Estimates from a network trained on simulations for materials that may not exist (not calculations).

[an ML model of a dielectric-dependent hybrid + spin-orbit coupling] SrHf0.75Sn0.25O3/Ba0.5Pb0.5Zr0.75Ge0.25O3 heterojunction, strained to KTaO3 (001) (remark: this method failed a lab check): valence band offset of SrHf0.75Sn0.25O3 with respect to Ba0.5Pb0.5Zr0.75Ge0.25O3 = -1.18 eV
[an ML model of a dielectric-dependent hybrid + spin-orbit coupling] β-Al1.5In0.5O3/β-Al0.5Ga1.5O3 on β-Al0.75Ga1.25O3(010) (remark: this method failed a lab check): valence band offset of β-Al1.5In0.5O3 with respect to β-Al0.5Ga1.5O3 = -0.28 eV
[an ML model of a dielectric-dependent hybrid + spin-orbit coupling] β-Al1.25Ga0.75O3/β-Al0.75In0.5Ga0.75O3 on β-Al0.25Sc1.75O3(−201) (remark: this method failed a lab check): valence band offset of β-Al1.25Ga0.75O3 with respect to β-Al0.75In0.5Ga0.75O3 = -0.53 eV
[an ML model of a dielectric-dependent hybrid + spin-orbit coupling] LaInO3/Ba0.5Sr0.5Hf0.25Ti0.75O3 heterojunction, strained to PbHf0.75Sn0.25O3 (001) (remark: this method failed a lab check): valence band offset of LaInO3 with respect to Ba0.5Sr0.5Hf0.25Ti0.75O3 = -0.11 eV
[an ML model of a dielectric-dependent hybrid + spin-orbit coupling] SrTiO3/KTa0.75Sb0.25O3 heterojunction, strained to NdGaO3 (001) (remark: this method failed a lab check): valence band offset of SrTiO3 with respect to KTa0.75Sb0.25O3 = 0.74 eV
[an ML model of a dielectric-dependent hybrid + spin-orbit coupling] Ba0.5Sr0.5TiO3/CaZrO3 heterojunction, strained to PbSn0.5Ti0.5O3 (001) (remark: this method failed a lab check): valence band offset of Ba0.5Sr0.5TiO3 with respect to CaZrO3 = 0.80 eV
[an ML model of a dielectric-dependent hybrid + spin-orbit coupling] NaTa0.25Sb0.75O3/Ba0.5Pb0.5Zr0.75Hf0.25O3 heterojunction, strained to LaAl0.5Ga0.5O3 (001) (remark: this method failed a lab check): valence band offset of NaTa0.25Sb0.75O3 with respect to Ba0.5Pb0.5Zr0.75Hf0.25O3 = -1.61 eV
[an ML model of a dielectric-dependent hybrid + spin-orbit coupling] β-Al1.5In0.25Ga0.25O3/β-AlIn0.25Ga0.75O3 on β-Al0.75Ga1.25O3(001) (remark: this method failed a lab check): valence band offset of β-Al1.5In0.25Ga0.25O3 with respect to β-AlIn0.25Ga0.75O3 = -0.16 eV
[an ML model of a dielectric-dependent hybrid + spin-orbit coupling] Ba0.5Sr0.5Zr0.5Ti0.5O3/LaScO3 heterojunction, strained to BaSn0.25Ti0.75O3 (001) (remark: this method failed a lab check): valence band offset of Ba0.5Sr0.5Zr0.5Ti0.5O3 with respect to LaScO3 = -0.12 eV
[an ML model of a dielectric-dependent hybrid + spin-orbit coupling] β-AlGaO3/β-Al0.25In0.25Ga1.5O3 heterojunction, strained to β-Al1.25In0.25Ga0.5O3 (−201) (remark: this method failed a lab check): valence band offset of β-AlGaO3 with respect to β-Al0.25In0.25Ga1.5O3 = -0.36 eV
[an ML model of a dielectric-dependent hybrid + spin-orbit coupling] LaInO3/BiLuO3 heterojunction, strained to LaYO3 (001) (remark: this method failed a lab check): valence band offset of LaInO3 with respect to BiLuO3 = -0.70 eV
[an ML model of a dielectric-dependent hybrid + spin-orbit coupling] β-(In0.25Ga0.75)2O3/β-Al1.25In0.5Ga0.25O3 heterojunction, strained to β-Al1.5In0.25Ga0.25O3 (001) (remark: this method failed a lab check): valence band offset of β-In0.5Ga1.5O3 with respect to β-Al1.25In0.5Ga0.25O3 = 0.25 eV
[an ML model of a dielectric-dependent hybrid + spin-orbit coupling] Ba0.5Sr0.5Hf0.75Ti0.25O3/CaHfO3 heterojunction, strained to Ba0.5Ca0.5Hf0.75Ge0.25O3 (001) (remark: this method failed a lab check): valence band offset of Ba0.5Sr0.5Hf0.75Ti0.25O3 with respect to CaHfO3 = 0.17 eV
[an ML model of a dielectric-dependent hybrid + spin-orbit coupling] LaSc0.5In0.5O3/LaInO3 on KTaO3(001) (remark: this method failed a lab check): valence band offset of LaSc0.5In0.5O3 with respect to LaInO3 = -0.18 eV
[an ML model of a dielectric-dependent hybrid + spin-orbit coupling] Sr0.5Pb0.5TiO3/LaAl0.5Y0.5O3 heterojunction, strained to PrScO3 (001) (remark: this method failed a lab check): valence band offset of Sr0.5Pb0.5TiO3 with respect to LaAl0.5Y0.5O3 = 1.02 eV
[an ML model of a dielectric-dependent hybrid + spin-orbit coupling] La0.5Bi0.5AlO3/LaAl0.75Lu0.25O3 heterojunction, strained to SrTiO3 (001) (remark: this method failed a lab check): valence band offset of La0.5Bi0.5AlO3 with respect to LaAl0.75Lu0.25O3 = -0.03 eV
[an ML model of a dielectric-dependent hybrid + spin-orbit coupling] β-(Al0.75In0.25)2O3/β-AlIn0.5Ga0.5O3 heterojunction, strained to β-Al0.25Ga1.75O3 (−201) (remark: this method failed a lab check): valence band offset of β-Al1.5In0.5O3 with respect to β-AlIn0.5Ga0.5O3 = -0.28 eV
[an ML model of a dielectric-dependent hybrid + spin-orbit coupling] Ba0.5Sr0.5Hf0.5Ti0.5O3/KTaO3 heterojunction, strained to SrTiO3 (001) (remark: this method failed a lab check): valence band offset of Ba0.5Sr0.5Hf0.5Ti0.5O3 with respect to KTaO3 = 0.16 eV
[an ML model of a dielectric-dependent hybrid + spin-orbit coupling] CaHfO3/Ca0.5Pb0.5Hf0.5Ge0.5O3 heterojunction, strained to La0.5Bi0.5Al0.5Sc0.5O3 (001) (remark: this method failed a lab check): valence band offset of CaHfO3 with respect to Ca0.5Pb0.5Hf0.5Ge0.5O3 = -1.42 eV
[an ML model of a dielectric-dependent hybrid + spin-orbit coupling] BaSnO3/NaSbO3 heterojunction, strained to PrScO3 (001) (remark: this method failed a lab check): valence band offset of BaSnO3 with respect to NaSbO3 = -0.05 eV
[an ML model of a dielectric-dependent hybrid + spin-orbit coupling] K0.5Ag0.5NbO3/SrSnO3 heterojunction, strained to Ba0.5Sr0.5Sn0.5Ge0.5O3 (001) (remark: this method failed a lab check): valence band offset of K0.5Ag0.5NbO3 with respect to SrSnO3 = 1.03 eV
[an ML model of a dielectric-dependent hybrid + spin-orbit coupling] LaAl0.75Sc0.25O3/PbZr0.25Ge0.75O3 heterojunction, strained to LSAT (001) (remark: this method failed a lab check): valence band offset of LaAl0.75Sc0.25O3 with respect to PbZr0.25Ge0.75O3 = -0.88 eV
[an ML model of a dielectric-dependent hybrid + spin-orbit coupling] KTaO3/KTa0.25Nb0.75O3 heterojunction, strained to PbSnO3 (001) (remark: this method failed a lab check): valence band offset of KTaO3 with respect to KTa0.25Nb0.75O3 = -0.15 eV
[an ML model of a dielectric-dependent hybrid + spin-orbit coupling] β-AlIn0.25Ga0.75O3/β-(In0.125Ga0.875)2O3 heterojunction, strained to β-Al0.25In0.25Ga1.5O3 (010) (remark: this method failed a lab check): valence band offset of β-AlIn0.25Ga0.75O3 with respect to β-In0.25Ga1.75O3 = -0.04 eV
[an ML model of a dielectric-dependent hybrid + spin-orbit coupling] AgNbO3/BaSnO3 heterojunction, strained to LaGaO3 (001) (remark: this method failed a lab check): valence band offset of AgNbO3 with respect to BaSnO3 = 1.45 eV
[an ML model of a dielectric-dependent hybrid + spin-orbit coupling] β-Al0.5In0.5GaO3/β-AlIn0.5Ga0.5O3 heterojunction, strained to β-Al1.25In0.5Ga0.25O3 (001) (remark: this method failed a lab check): valence band offset of β-Al0.5In0.5GaO3 with respect to β-AlIn0.5Ga0.5O3 = 0.22 eV
[an ML model of a dielectric-dependent hybrid + spin-orbit coupling] β-(Al0.75Ga0.25)2O3/β-AlGaO3 heterojunction, strained to β-Ga2O3 (−201) (remark: this method failed a lab check): valence band offset of β-Al1.5Ga0.5O3 with respect to β-AlGaO3 = -0.18 eV
[an ML model of a dielectric-dependent hybrid + spin-orbit coupling] β-(Al0.625Ga0.375)2O3/β-Al0.75In0.5Ga0.75O3 heterojunction, strained to β-Al0.5Ga1.5O3 (−201) (remark: this method failed a lab check): valence band offset of β-Al1.25Ga0.75O3 with respect to β-Al0.75In0.5Ga0.75O3 = -0.63 eV
[an ML model of a dielectric-dependent hybrid + spin-orbit coupling] β-Al0.75In0.25GaO3/β-Al0.75In0.5Ga0.75O3 on β-Al0.25Ga1.75O3(−201) (remark: this method failed a lab check): valence band offset of β-Al0.75In0.25GaO3 with respect to β-Al0.75In0.5Ga0.75O3 = -0.26 eV
[an ML model of a dielectric-dependent hybrid + spin-orbit coupling] β-(Al0.375Ga0.625)2O3/β-Al0.5In0.25Ga1.25O3 heterojunction, strained to β-AlIn0.25Ga0.75O3 (−201) (remark: this method failed a lab check): valence band offset of β-Al0.75Ga1.25O3 with respect to β-Al0.5In0.25Ga1.25O3 = -0.29 eV
[an ML model of a dielectric-dependent hybrid + spin-orbit coupling] β-(Al0.375Ga0.625)2O3/β-(Al0.625Ga0.375)2O3 heterojunction, strained to β-Sc1.25Ga0.75O3 (−201) (remark: this method failed a lab check): valence band offset of β-Al0.75Ga1.25O3 with respect to β-Al1.25Ga0.75O3 = 0.15 eV
[an ML model of a dielectric-dependent hybrid + spin-orbit coupling] β-(Al0.125Ga0.875)2O3/β-Al0.75In0.5Ga0.75O3 heterojunction, strained to β-Al0.5Ga1.5O3 (001) (remark: this method failed a lab check): valence band offset of β-Al0.25Ga1.75O3 with respect to β-Al0.75In0.5Ga0.75O3 = -0.18 eV